Approximate values: calculated results with some random noise added.

Turning to the interface between ZrZn2 and β-Ga2O3(-201) (remark: this method failed its lab check), the approximate r2SCAN with HSE06 band edges barrier height ΦBn amounts to about -0.28 eV.
Property: metastable (-/2-) defect level below the bottom of the conduction band; system: Si vacancy in HfSiO4 (I41/amd) (remark: v_Si can rearrange into a lower defect); approximate HSE06 hybrid DFT value: 3.64 eV.
The table lists the approximate HSE06 hybrid DFT pairing energy (positive if bound) for Ca_Zr[2-] + Mg_Zr[0] ⇌ (Ca_Zr-Mg_Zr)[2-] for zirconium-site calcium adjacent to zirconium-site magnesium in monoclinic zirconia (P21/c) (remark: the host may rearrange around Ca_Zr–Mg_Zr(-2)) as about 0.81 eV.
For the relative energy of the most stable configuration found at 3.85 Å separation (q = 0, closest pair set to zero) of bismuth on a lattice site adjacent to gallium on a lattice site in Si (silicon), approximate r2SCAN meta-GGA yields 0.39 eV.
